At the ML-r2SCAN+rVV10 level, Pb-terminated lead titanate (100) with a ruthenium(0001) overlayer (remark: this method failed a lab check) shows a separation work of 1.15 J/m².